Surrogate-model predictions

{"compound": "CdTe", "space_group": "F-43m", "system": "Ti migration by the vacancy mechanism, zinc-blende, on Cd's site, paired with a vacancy of Cd, charge -2", "method": "ML-predicted r2SCAN meta-GGA", "migration barrier [eV]": 1.32}
{"compound": "tetragonal ZrO2", "space_group": "P4_2/nmc", "system": "V(Zr)-mediated Ge(Zr) diffusion, q=-4", "method": "surrogate HSE06 hybrid DFT", "migration barrier [eV]": 2.88}